Machine-learning estimates, not calculations

Calculations on ruthenium dioxide (100) (P4₂/mnm) deposited on vanadium monoboride (010) (Cmcm) with ML-predicted r2SCAN+rVV10 yield a work of separation of 5.29 J/m².
Calculations on yttrium monosilicide (010) (Cmcm) deposited on zirconium triselenide (001) (P2₁/m) with ML-predicted r2SCAN+rVV10 (remark: this method failed a lab check: work of separation) yield a work of separation of 1.8 J/m².
With ML-predicted r2SCAN+rVV10, we obtain for VRh₃(110) (Pm3̄m) deposited on LiPb(101̄1) (R3̄m) a work of separation of 2.77 J/m².
With ML-predicted r2SCAN+rVV10, we obtain for germanium(110) (Fd3̄m) deposited on lanthanum disilicate (011) (P2₁/c) a work of separation of 0.6 J/m².
Calculations on tantalum disilicide (0001) (P6₄22) deposited on germanium telluride (111) (Fm3̄m) with ML-predicted r2SCAN+rVV10 (remark: this method failed a lab check: work of separation) yield a work of separation of 1.47 J/m².
Calculations on Bi(0001) on Si-ended W5Si3(110) (W5Si3 structure) with ML-predicted r2SCAN+rVV10 (remark: this method has passed no lab check, and failed one on pairs that react) yield a work of separation of 0.8 J/m².
With ML-predicted r2SCAN+rVV10, we obtain for copper(111) (Fm3̄m) deposited on Bi₂TeO₆(010) (Cmce) (remark: this method failed a lab check: work of separation) a work of separation of 1.64 J/m².
With ML-predicted r2SCAN+rVV10, we obtain for Pm-3m PrHg(110) on P-3m1 HfTe2(0001) a work of separation of 1.04 J/m².
With ML-predicted r2SCAN+rVV10, we obtain for Pm-3m LuPd(111) on Pm-3m Ti3AlC(100) a work of separation of 2.95 J/m².
With ML-predicted r2SCAN+rVV10, we obtain for Ta₃Al₂C(100) (P4₁32) deposited on Hf₃Si₂(100) (P4/mbm) a work of separation of 5.12 J/m².
Calculations on dicobalt silicide (001) (Pnma) deposited on gallium phosphate (101̄0) (P3₁21) with ML-predicted r2SCAN+rVV10 (remark: this method failed a lab check: work of separation) yield a work of separation of 0.95 J/m².
Calculations on CaPdF₆(011̄2) (R3̄) deposited on germanium dioxide (101̄0) (P3₁21) with ML-predicted r2SCAN+rVV10 yield a work of separation of 1.59 J/m².